Surrogate-model predictions

crystal; system; functional; charge-conserving binding energy for Be_i(+2) + O_i(0) → Be_i–O_i(+2) [eV]
3C-SiC; interstitial O and a single Be interstitial side by side; ML-estimated HSE06; 1.14